{"compound": "Ca₃Ta₆O₁₁", "space_group": "#164", "method": "ML-HSE06", "predicted VBM–CBM gap [eV]": 1.45}